Task: estimate the ML-r2SCAN with HSE06's shift result for a-Ta2O5-ZrO2-Al2O3-SiO2 (32.4 mol% Ta2O5, 18.3 mol% SiO2 and 8.5 mol% Al2O3, balance ZrO2) (remark: a learned potential made the glass; this method failed a lab check).
Answer: predicted Tauc gap 4.91 eV

Q: What does ML-r2SCAN with HSE06's shift give for a-CaO-TiO2 (35 mol% TiO2, balance CaO) (remark: a learned potential made the glass; this method failed a lab check)?
A: The predicted Tauc gap is 4.77 eV.

Q: What does ML-r2SCAN with HSE06's shift give for a-Hf0.44Zr0.31Si0.25O2 (remark: a learned potential made the glass; this method failed a lab check)?
A: The predicted Tauc gap is 5.45 eV.

Q: What does ML-r2SCAN with HSE06's shift give for a-Sb15Se60Si6Te19 (remark: a learned potential made the glass; this method failed a lab check)?
A: The predicted Tauc gap is 1.13 eV.

Q: What does ML-r2SCAN with HSE06's shift give for a-Y2O3-SrO-SiO2-B2O3 (31.3 mol% SrO, 19.4 mol% SiO2 and 8.2 mol% B2O3, balance Y2O3) (remark: a learned potential made the glass; this method failed a lab check)?
A: The predicted Tauc gap is 5.47 eV.

Q: What does ML-r2SCAN with HSE06's shift give for a-Ge33In36Te31 (remark: a learned potential made the glass; this method failed a lab check)?
A: The predicted Tauc gap is 0.27 eV.

Task: estimate the ML-r2SCAN with HSE06's shift result for a-Ge33Se25Te42 (remark: a learned potential made the glass; this method failed a lab check).
Answer: predicted Tauc gap 0.74 eV

Task: estimate the ML-r2SCAN with HSE06's shift result for a-Al2O3-SrO-SiO2 (27.7 mol% SiO2 and 25.8 mol% Al2O3, balance SrO) (remark: a learned potential made the glass; this method failed a lab check).
Answer: predicted Tauc gap 5.58 eV

Task: estimate the ML-r2SCAN with HSE06's shift result for amorphous Zr67Ga22Ti11 oxide (remark: a learned potential made the glass; this method failed a lab check).
Answer: predicted Tauc gap 4.54 eV

Q: What does ML-r2SCAN with HSE06's shift give for a-S48Se52 (remark: a learned potential made the glass; this method failed a lab check)?
A: The predicted Tauc gap is 1.83 eV.

Task: estimate the ML-r2SCAN with HSE06's shift result for amorphous Mg71Fe29 oxynitride with 25% N (remark: a learned potential made the glass; this method failed a lab check).
Answer: predicted Tauc gap 3.37 eV

Task: estimate the ML-r2SCAN with HSE06's shift result for amorphous Hf93Nb7 oxide (remark: a learned potential made the glass; this method failed a lab check).
Answer: predicted Tauc gap 4.62 eV

Q: What does ML-r2SCAN with HSE06's shift give for a-SnO2-GeO2-WO3 (35 mol% GeO2 and 19 mol% WO3, balance SnO2) (remark: a learned potential made the glass; this method failed a lab check)?
A: The predicted Tauc gap is 3.68 eV.

Q: What does ML-r2SCAN with HSE06's shift give for amorphous Zr53Ti25Hf22 oxide (remark: a learned potential made the glass; this method failed a lab check)?
A: The predicted Tauc gap is 4.38 eV.

Q: What does ML-r2SCAN with HSE06's shift give for a-Al2O3-CaO (48.1 mol% Al2O3, balance CaO) (remark: a learned potential made the glass; this method failed a lab check)?
A: The predicted Tauc gap is 5.43 eV.

Q: What does ML-r2SCAN with HSE06's shift give for amorphous Si78Fe11Mg7Ti4 oxide (remark: a learned potential made the glass; this method failed a lab check)?
A: The predicted Tauc gap is 4.77 eV.